Machine-learning estimates, not calculations

R32 Ni3Se2(01-12) on R-3m Bi2Se3(0001) was studied in surrogate r2SCAN+rVV10 (remark: this method failed a lab check: work of separation), where its ideal work of separation (W$_{sep}$) equals 0.23 J/m^2.
fcc Au (110) on a hexagonal Ni$_3$N (10$\bar{1}$1) substrate was studied in surrogate r2SCAN+rVV10, where its ideal work of separation (W$_{sep}$) equals 3.65 J/m^2.
Within surrogate r2SCAN+rVV10, cubic ZrRu (111) on a hexagonal SrPd$_5$ (10$\bar{1}$0) substrate is found to have an ideal work of separation (W$_{sep}$) of 4.14 J/m^2.
Within surrogate r2SCAN+rVV10, I41/amd BaCu2O2(100) on Fd-3m ZnFe2O4(111) is found to have an ideal work of separation (W$_{sep}$) of 1.27 J/m^2.